Surrogate-model predictions for known or invented materials

Calculations on the PbSnO3–LaScO3 heterointerface (substrate: KNbO3(001)) with an ML model of a dielectric-dependent hybrid+SOC (remark: this method failed a lab check) yield an electron barrier from the first layer into the second of 2.6 eV.